Estimates, from a fitted model

# ML-estimated stiffness coefficient C44 [gigapascals]; ML-estimated bulk modulus K [GPa]; ML-estimated polycrystalline Young's modulus [gigapascals]; ML-estimated volume per atom [Å³ per atom]; ML-estimated highest Raman-active frequency [cm⁻¹]
Fe$_{0.02}$Ru$_{0.98}$ | 190, 320, 473, 13.59, 270
GdP$_{6}$ | 33, 57, 83, 20.2, 520
Sr$_{2}$CoYPO$_{3}$ (P4/nmm, No. 129) | 53, 90, 132, 16.33, 610
OTaV | 110, 250, 299, 12.42, 530
Ti$_{6}$Mo | 43, 110, 115, 17.12, 280
Al20.22Ga0.08V2 | 51, 90, 122, 16.60, 370
KAlSe$_{2}$ | 11, 22, 26.3, 28.3, 410
FeTm2O4 | 57, 150, 153, 13.06, 660
LuAu$_{2}$B$_{2}$C (I4/mmm, No. 139) | 38, 160, 160, 13.24, 1100
Pb0.99Mn0.01O2H2 | 13, 21, 29.5, 12.58, 3600
Mo$_{5}$GeB$_{2}$ | 160, 270, 361, 12.71, 550
Al$_{0.72}$Sc$_{0.28}$N | 110, 170, 246, 11.12, 790
LaBiO$_{3}$ | 35, 74, 90, 16.50, 590
TiVSi | 110, 150, 218, 14.50, 420
Al$_{2}$H$_{4}$NiO$_{8}$Si (I4$_{1}$/a, No. 88) | 76, 130, 196, 8.26, 2200
BaLaBrF$_{4}$ | 23, 51, 66, 18.87, 420
Li$_{0.68}$Mg$_{0.32}$ | 14, 18, 16.9, 21.7, 340
Nd$_{2}$SrO$_{4}$ | 60, 110, 139, 15.91, 560
Li0.94In0.06Cl | 21, 31, 45.1, 17.98, 230
GaBiSeCl$_{4}$ | 8, 19, 22.0, 28.9, 370
Mg0.08Zn0.92O | 41, 140, 116, 12.07, 580
Pd$_{0.05}$Rh$_{0.95}$ | 160, 260, 339, 13.86, 240
Ba$_{3}$Al$_{4}$O$_{9}$ | 31, 90, 98, 15.67, 900
Hf$_{0.7}$Y$_{0.3}$O$_{1.909}$ | 90, 170, 238, 12.15, 780
K2ReTe3 | 9, 17, 22.5, 35.4, 240
YFeTe$_{3}$ | 18, 40, 55, 26.7, 210
K2NdMnSiGe6 | 29, 52, 75, 22.5, 330
PbMg$_{0.17}$Nb$_{0.83}$O$_{3}$ | 54, 100, 115, 13.70, 820
K$_{2}$AgSbCl$_{6}$ | 7.6, 22, 20.1, 28.9, 290
NdAlCo2 | 33, 90, 101, 17.16, 330
Mo3Bi5.53Te1.47 | 32, 59, 66, 26.1, 210
ZrTiV (Im$\bar{3}$m, No. 229) | 29, 100, 72, 18.34, 270